Machine-learning estimates, not calculations

According to surrogate HSE06, tungsten replacing a zirconium atom beside a C_O substitution in monoclinic ZrO2 (remark: shallow levels aren't counted) has a transition level for -1/-2 relative to the VBM of 4.67 eV.
At the surrogate HSE06 level, nitrogen replacing an arsenic atom next to zirconium substituting for gallium in In0.5Ga0.5As, with In and Ga in alternate (001) planes (the real alloy is mostly random) shows a fixed-charge binding energy (q = +1) of 0.3 eV.
According to estimated r2SCAN, vacancy-mediated Hf diffusion in SiC (F-43m) (3C, on Si's site, paired with a vacancy of Si, charge +2) has a migration barrier of 4.69 eV.
According to estimated HSE06, a complex of tin at a silicon site and a K_i interstitial in diamond cubic Si (Fd-3m) has a pair binding energy for a Fermi level at mid-gap of 0.1 eV.
At the ML-predicted HSE06 level, the Be_Ti substitutional defect with I occupying one O site as its nearest neighbour in rutile TiO2 (P42/mnm) (remark: shallow levels aren't counted) shows a ε(+1/-1) − E_V of 0.99 eV.
At the estimated HSE06 level, Re in place of one Ga atom next to substitutional Ti on the Ga sublattice in zinc-blende GaAs (remark: shallow levels aren't counted) shows a transition level above valence band (0/-1) of 1.18 eV.
According to ML-estimated r2SCAN, W_i carrying total charge +2 in litharge-type SnO has a kinetic barrier to long-range diffusion of 1.25 eV.
According to ML-estimated HSE06, Lu on Ga's site next to W on In's site in InGaZnO4 (P2/m) (an ordered alloy) has a complex binding energy, Lu_Ga(0) + W_In(+2) → Lu_Ga–W_In(+2) of 0.13 eV.
At the ML-HSE06 level, the nearest-neighbour configuration of Li at an interstitial site and C on the Hf sublattice in polar orthorhombic HfO2 (remark: shallow levels aren't counted) shows a ε(-4/-5) referenced to the valence band edge of 5.49 eV.
At the ML-estimated HSE06 level, As occupying one Sc site directly beside an empty Sc lattice site in C-type Sc2O3 (remark: shallow levels aren't counted) shows an energy of the -1/-3 transition above the valence band top of 3.7 eV.
At the estimated HSE06 level, a complex of Li on the Al sublattice and Zr substituting for Al at nearest-neighbour separation in α-Al2O3 (remark: shallow levels aren't counted) shows a transition level above valence band (+2/+1) of 0.27 eV.
At the ML-predicted r2SCAN level, Ti_Zn bound to a nearest-neighbour Zn vacancy with charge 0 in ZnSe (F-43m) (zinc-blende) shows a migration barrier of 1.53 eV.
According to ML-estimated r2SCAN, vacancy-assisted Cr on Si sites (with V_Si) in CoSi2 (fluorite-type) has a diffusion barrier of 1.8 eV.
According to ML-predicted r2SCAN, In(C) diffusing via V(C) in rock-salt TiC has a kinetic barrier to long-range diffusion of 5.77 eV.
At the ML-predicted r2SCAN level, the +3 state of substitutional N on the P sublattice diffusing with a P vacancy in zinc-blende GaP shows a hopping barrier for long-range diffusion of 2.2 eV.
According to estimated HSE06, C substituting for Ca paired with Hf at a site normally held by Ca at nearest-neighbour distance in alpha-CaF2 has a binding energy (positive if they attract) (C_Ca(+2) + Hf_Ca(+2) → C_Ca–Hf_Ca(+4)) of -0.42 eV.